Estimated by a model fitted to DFT

We ran surrogate r2SCAN+rVV10 on Pm-3m LaSn3(110) on Pnma Co2Si(100) and found that its work of separation is 3.1 J m⁻².

We ran surrogate r2SCAN+rVV10 on Ru2B3(10-12) [P63/mmc] covered by Pb(111) [Fm-3m] and found that its work of separation is 2.3 J m⁻².

When P63/mmc PdTe(10-10) on P63/mmc Ti3Al(20-21) is calculated with surrogate r2SCAN+rVV10, the work of separation is 2.8 J m⁻².

When Co2FeAl(111) [Fm-3m] covered by TiSi2(001) [Cmcm] is calculated with surrogate r2SCAN+rVV10, the work of separation is 4.3 J m⁻².

When Li3N(10-10) [P6/mmm] covered by BiCuS2(001) [Pnma] is calculated with surrogate r2SCAN+rVV10, the work of separation is 0.7 J m⁻².

We ran surrogate r2SCAN+rVV10 on Fm-3m CaO(100) on P-3m1 Nd2O3(0001) and found that its work of separation is 0.8 J m⁻².

We ran surrogate r2SCAN+rVV10 on TiSi2(010) [Cmcm] covered by Nb5Se4(100) [I4/m] and found that its work of separation is 1.2 J m⁻².

We ran surrogate r2SCAN+rVV10 on C2/m TiO(20-1) on I-42d CuAlTe2(001) (remark: this method failed a lab check: work of separation) and found that its work of separation is 1.2 J m⁻².